Estimated by a model fitted to DFT

ML-HSE06 run on monoclinic hafnium oxide, Si–Mo complex (Si_Hf–Mo_Hf) (remark: shallow levels aren't counted) finished: E_c − ε(2-/3-) = 0.33 eV